Estimates for ideal, clean interfaces

compound & method & ideal work of separation [J/m²] \\
\hline
film of rhombohedral RbDyS$_{2}$(10$\bar{1}$4) on hexagonal WSe$_{2}$(0001) & ML-estimated r2SCAN+rVV10 & 0.37 \\
film of cubic MgAg(110) on rhombohedral As(0001) & ML-estimated r2SCAN+rVV10 & 0.82 \\